Surrogate-model predictions

At the ML-predicted HSE06 level, a nearest-neighbor pair of a N atom at an interstitial site and Ga in place of one Si atom in 4H-SiC [P63mc] (remark: shallow levels aren't counted) shows a transition level for 0/-1 relative to the VBM of 1.75 eV.
According to surrogate HSE06, a nearest-neighbor pair of I in place of one N atom and Cu replacing a Ga atom in wurtzite GaN (remark: shallow levels aren't counted) has a E(+1/0) − E_VBM of 0.82 eV.
According to ML-predicted HSE06, Mo on Hf's site next to Zr on Hf's site in monoclinic HfO2 [P21/c] (remark: shallow levels aren't counted) has a ε(-1/-3) − E_V of 5.54 eV.